Estimated by a model fitted to DFT

crystal & symmetry & system & functional & remark & result \\
\hline
wurtzite GaN & P63mc & substitutional La on the Ga site directly beside the Si-on-Ga substitution & ML-estimated HSE06 & - & binding energy for all-neutral constituents 0.21 eV \\
Hf0.5Zr0.5O2 in hafnia's polar orthorhombic form, with Hf and Zr in alternate (001) planes & - & As_O-N_O complex & surrogate HSE06 & - & complex binding energy, As_O(+3) + N_O(+1) → As_O–N_O(+4) 2.77 eV \\
cubic GaAs & - & Be in place of one Ga atom next to Sr on the Ga site & ML-estimated HSE06 & - & binding energy for all-neutral constituents 0.63 eV \\
θ-Al2O3 & - & diffusing Cu interstitials, q = +2 & ML-HSE06 & - & diffusion barrier 0.3 eV \\
C & Fd-3m & S atom occupying a C site beside a Mn_C substitution & surrogate HSE06 & - & binding energy associated with Mn_C(+1) + S_C(+2) → Mn_C–S_C(+3) -1.28 eV \\
bixbyite Y2O3 & - & nearest-neighbour configuration of substitutional Ca on the Y site and the S-on-O substitution & estimated HSE06 & shallow levels aren't counted & +3/+1 thermodynamic level below the CBM 4.27 eV \\
2H-WS2 & P63/mmc & nearest-neighbour pair of the Mo_W substitutional defect and B on the W sublattice & ML-HSE06 & shallow levels aren't counted & transition level above valence band (0/-1) 0.21 eV \\
polar orthorhombic HfO2 & - & nearest-neighbour configuration of an interstitial Be atom and Nb on the Hf sublattice & estimated HSE06 & - & neutral-state association energy 0.59 eV \\
α-quartz SiO2 & - & Zr substituting for Si in the first coordination shell of Re at a site normally held by Si & surrogate HSE06 & - & energy lowering upon pairing, Re_Si(+1) + Zr_Si(0) → Re_Si–Zr_Si(+1) 0.29 eV \\
quartz-type GeO2 & - & nearest-neighbor pair of Sn replacing a Ge atom and Mg on the Ge site & ML-estimated HSE06 & - & neutral complex dissociation energy 0.54 eV \\
silicon & - & nearest-neighbor pair of an O interstitial and Pd at a Si site & ML-predicted HSE06 & - & charge-neutral pair binding energy 0.57 eV \\
h-BN & P63/mmc & Na_B-Cu_i pair & ML-predicted HSE06 & shallow levels aren't counted & +1/0 level relative to the VBM 1.58 eV \\
Sc2O3 & Ia-3 & Se atom at an interstitial site in the -2 charge state, bixbyite & estimated r2SCAN & - & migration energy 1.81 eV \\
fluorite CaF2 & - & O occupying one F site directly beside a vacancy on the Ca sublattice & surrogate HSE06 & - & stabilization energy of the pair in O_F(0) + v_Ca(-2) → O_F–v_Ca(-2) 0.32 eV \\
BeO & P63mc & interstitial P diffusion, wurtzite, charge +5 & surrogate r2SCAN & - & diffusion barrier 3.25 eV \\
ZnSe & - & Ta atom at an interstitial site, q = +1, zinc-blende & ML-r2SCAN & - & activation energy for migration 1.15 eV \\